Surrogate-model predictions

Pm-3m CuAu3(100) on C2/c BiVO4(010)
functional: ML-predicted r²SCAN+rVV10
remark: this method failed a lab check: work of separation
separation work: 0.9 J m-2

orthorhombic Ca2Sn(100)/hexagonal AlN(10-10) interface
functional: ML-predicted r²SCAN+rVV10
separation work: 1.6 J m-2

I41/amd Sn(100) on P4/nmm LaCuOS(101)
functional: ML-predicted r²SCAN+rVV10
remark: this method failed a lab check: work of separation
separation work: 0.8 J m-2

FeB-type ZrGe(010)/β-Co(100) interface
functional: ML-predicted r²SCAN+rVV10
separation work: 3.7 J m-2

cubic Ir(111)/cubic Yb(100) interface
functional: ML-predicted r²SCAN+rVV10
separation work: 3.4 J m-2

α-W(110)/tetragonal ZnSiAs2(101) interface
functional: ML-predicted r²SCAN+rVV10
remark: this method failed a lab check: work of separation
separation work: 2.2 J m-2

P63/mmc Ru(10-10) on Pm-3m ErMg(111)
functional: ML-predicted r²SCAN+rVV10
separation work: 4 J m-2

orthorhombic Cu3Sn(001)/β-Co(111) interface
functional: ML-predicted r²SCAN+rVV10
separation work: 3 J m-2

CsCl-type ErMg(111)/tetragonal CuAu(110) interface
functional: ML-predicted r²SCAN+rVV10
separation work: 3.1 J m-2

P4/mmm BaNb4O6(001) on I-42d AgGaS2(101)
functional: ML-predicted r²SCAN+rVV10
remark: this method failed a lab check: work of separation
separation work: 0.9 J m-2

CaF2-type NiSi2(111)/orthorhombic antiperovskite Ca3AsN(110) interface
functional: ML-predicted r²SCAN+rVV10
remark: this method failed a lab check: work of separation
separation work: 1.3 J m-2

tetragonal ZrS(001)/cubic BeS(100) interface
functional: ML-predicted r²SCAN+rVV10
remark: this method failed a lab check: work of separation
separation work: 0.9 J m-2

tetragonal Mo5Si3(110)/rhombohedral Ni3Se2(01-12) interface
functional: ML-predicted r²SCAN+rVV10
separation work: 2.9 J m-2

orthorhombic ScGe(001)/α-Al(110) interface
functional: ML-predicted r²SCAN+rVV10
separation work: 1.6 J m-2

C49 ZrSi2(021)/orthorhombic ScSi(010) interface
functional: ML-predicted r²SCAN+rVV10
separation work: 2.3 J m-2

P21212 Pd7Se4(110) on R-3m RbDyO2(10-11)
functional: ML-predicted r²SCAN+rVV10
remark: this method failed a lab check: work of separation
separation work: 0.9 J m-2